# Output of a DFT surrogate for materials that may not exist (not simulated directly)

At the ML-r²SCAN+rVV10 level, the (11-20) surface of HgGa4As4Se (R3m) shows a tensile surface stress averaged over directions of 0.72 N/m.
At the ML-r2SCAN meta-GGA level, Na₃Tm(NbO₄)₂ (P2₁/m, No. 11) (at 300 K) shows a lattice thermal conductivity in 100 nm grains of 1.63 W/(m K).